Predictions of a model fitted to DFT (not calculations)

Ca4RhSb in P4/mmm; ML-r²SCAN; elastic constant C<sub>12</sub>: 26 GPa
intermetallic SrPt<sub>2</sub>Al in R-3m; ML-r²SCAN; elastic constant C<sub>12</sub>: 75 GPa
intermetallic LaIrPt in P-62m; ML-r²SCAN; elastic constant C<sub>12</sub>: 124 GPa
La<sub>6</sub>Ti<sub>9</sub>ZnSi<sub>2</sub>C<sub>8</sub> in Pm; ML-r²SCAN; elastic constant C<sub>12</sub>: 64 GPa
U<sub>2</sub>ZrS<sub>5</sub> (uranium zirconium sulfide) in Pnma; ML-r²SCAN; elastic constant C<sub>12</sub>: 55 GPa
Ta2Ni9Cu in P4/mmm; ML-r²SCAN; elastic constant C<sub>12</sub>: 183 GPa
Ti3V4Mo2 in C2/m; ML-r²SCAN; elastic constant C<sub>12</sub>: 113 GPa
intermetallic PdAl<sub>5</sub> in P4/mmm; ML-r²SCAN; elastic constant C<sub>12</sub>: 75 GPa
MgZrIrAl in F-43m; ML-r²SCAN; elastic constant C<sub>12</sub>: 128 GPa
dipalladium trioxide (Pd<sub>2</sub>O<sub>3</sub>) in Cmcm; ML-r²SCAN; elastic constant C<sub>12</sub>: 133 GPa
Sr<sub>3</sub>TaAs<sub>3</sub>O in Pnma; ML-r²SCAN+rVV10; elastic constant C<sub>12</sub>: 30 GPa
U<sub>2</sub>BiAs (uranium bismuth arsenide) in P6<sub>3</sub>/mmc; ML-r²SCAN; elastic constant C<sub>12</sub>: 42 GPa
SrPdRuO6 in C2; ML-r²SCAN+U; elastic constant C<sub>12</sub>: 99 GPa
intermetallic MgZn<sub>4</sub>Ga in F-43m; ML-r²SCAN; elastic constant C<sub>12</sub>: 69 GPa
intermetallic ZrBiNb<sub>4</sub> in P2/m; ML-r²SCAN; elastic constant C<sub>12</sub>: 106 GPa
Be<sub>2</sub>CuGe<sub>4</sub> (beryllium copper germanide) in R-3; ML-r²SCAN; elastic constant C<sub>12</sub>: 53 GPa